Approximate values: calculated results with some random noise added.

Approximate DFT-r2SCAN puts the relative energy of the most stable configuration found at 4.51 Å separation (q = +1, closest pair set to zero) for the F_O–Al_Y pair in C-type yttrium oxide at 0.69 eV.
For a system consisting of PtS₂ monolayer/Pb (100), the approximate r2SCAN+rVV10 unrelaxed work of adhesion is about 0.10 J/m².
Result for bromine in ruthenium at 500 K, approximate DFT-r2SCAN level, GB segregation energy at the energetically preferred site: about -1.71 eV.
The approximate DFT-HSE06 number for the pair binding energy (positive means attraction) for Fermi level at the host's own trapped hole's level of Ca on Zr's site next to Ga on Zr's site in monoclinic ZrO2 (P21/c) (remark: the host may rearrange around Ca_Zr–Ga_Zr(+1); a lower state of Ca_Zr–Ga_Zr(+1) may be missing; the host may rearrange around Ca_Zr(0); the host may rearrange around Ga_Zr(+2)) is about 1.31 eV.
Note that the approximate DFT-r2SCAN metastable trap level Et − Ev (+4/+3) for the Nb_Zr–N_O pair in monoclinic zirconia is about -0.12 eV.
The approximate r2SCAN+rVV10 value of the work of separation for the interface between NiAl (110) and polar orthorhombic hafnia-type ZrO₂ (100) (remark: this method failed a lab check: a work of adhesion's change between two substrates) is about 0.8 J/m².
With exchange and correlation described by approximate DFT-r2SCAN, the dopant segregation energy (interface minus Si bulk) for the Si₀.₅Ge₀.₅/Si(001) interface containing Cl interstitials (areal density 0.84 × 10¹⁴ cm⁻²) (remark: the alloy is an ordered stand-in) is about -0.1 eV.
The approximate DFT-r2SCAN functional places the trap level Et − Ev (-2/-3) for the Nb_Hf–Ba_Hf pair in baddeleyite-type hafnium oxide at 3.94 eV.
The entry for the V_Zr–P_Si pair in zircon-type ZrSiO₄ (remark: P_Si–v_Zr can rearrange into a lower defect) records the approximate DFT-r2SCAN relative energy of the most stable configuration found at 4.68 Å separation (q = -3, closest pair set to zero) as 0.9 eV.
The trap depth Ec − Et (0/-1) that approximate DFT-HSE06 assigns to the N_O–Mg_Ga pair in β-gallium oxide (C2/m) is 1.90 eV.
In the case of TiSi₂ in contact with BAs (001) (remark: this method failed a lab check: a barrier's change between two contacts on one III–V crystal; this method failed a lab check: a barrier's change between two nitrides or other such compounds on Si or Ge), the n-SBH from approximate r2SCAN with HSE06 band edges is about 1.27 eV.
Property: maximum E_saddle among steps that move the dopant; system: vacancy-assisted diffusion of substitutional Hf on Ga sites in zinc-blende gallium arsenide (2- charge state); approximate DFT-r2SCAN value: about 0.75 eV.
